crystal	space group	theory	resistivity–mean free path product along the worst axis [×10⁻¹⁶ Ω m²]
Y3CuCo	Cmcm	ML-r2SCAN	41.5
CuRuY3	Pmmn	ML-r2SCAN	28.1